| compound | space group | method | ΔE to next CB [eV] |
|---|---|---|---|
| tetragonal Zn₄Tm₈Ba₅O₂₁ | I4/m, No. 87 | ML-DFT (r2SCAN) | 0.17 |
| monoclinic C₁₉H₁₅OTa | P2₁, No. 4 | ML-r2SCAN+rVV10 | 0.00 |
| tetragonal InTl₂RbF₆ | I4/m, No. 87 | ML-DFT (r2SCAN) | 1.12 |
| AgAsS2O2 | P-3m1 | ML-DFT (r2SCAN) | 0.18 |
| orthorhombic WHfO₅ | Pnma, No. 62 | ML-r2SCAN+rVV10 | 0.03 |
| cubic InSr₂AsO₆ | Fm-3m, No. 225 | ML-DFT (r2SCAN) | 4.29 |
| orthorhombic ScY₃O₄Br₄ | Amm2, No. 38 | ML-r2SCAN+rVV10 | 0.05 |
| monoclinic MgAsS₃ | C2/m, No. 12 | ML-r2SCAN+rVV10 | 0.24 |